Estimates, from a fitted model

# ML-estimated volume modulus [GPa]; ML-estimated highest phonon frequency [cm-1]
Ir$_{0.77}$Sn$_{0.23}$O$_{2}$ 280, 769
Sr$_{2}$Zn$_{2}$Sb$_{2}$PbO$_{8}$ 55, 701
NF$_{3}$ 3.8, 1528
CaTi$_{2}$NiO$_{6}$ 170, 778
LiNi$_{0.95}$Ca$_{0.05}$PO$_{4}$ 100, 1138
Ga$_{3}$MoRh$_{5}$ 210, 274
CoB$_{2}$ 260, 888
SmIO3 90, 674
Ba$_{3}$MnO$_{4}$ 74, 535
Fe$_{2}$SeO$_{4}$ (Pnma) 90, 839
LaAl0.4Ni4.6 130, 315
BaNiGe$_{2}$O$_{6}$ 90, 897
AsNO 39, 999
MgCaMnO$_{4}$ 140, 699
I$_{3}$O 11, 579
Hf$_{3}$LaZn$_{8}$ 100, 220
EuAg$_{0.176}$Cu$_{1.584}$As$_{2}$ 63, 220
Fe(BiTe$_{2}$)$_{2}$ (Pnma) 28, 169
BaCuCo(PO$_{4}$)$_{2}$ 66, 1191
EuRh$_{2}$SnTe$_{4}$ 50, 208
Pb$_{2}$Re$_{2}$O$_{7}$ 150, 668
LiCoHWO5 90, 1683
CoP2O4 56, 1119
MgI2O8 38, 883
Cd2Te3S8 25, 380
Ce3GdAl13 80, 356
MgH$_{2}$Te$_{2}$O$_{8}$ 79, 1915
Re$_{7}$Ga$_{3}$ 270, 240
Dy$_{0.15}$Ho$_{1.85}$O$_{3}$ 150, 623
Ca$_{10}$Si$_{3}$Au$_{7}$ (P6$_{3}$/mcm) 55, 267
GdPd2.25Sn0.75B0.35 120, 334
CsZn2HgCl7 16, 376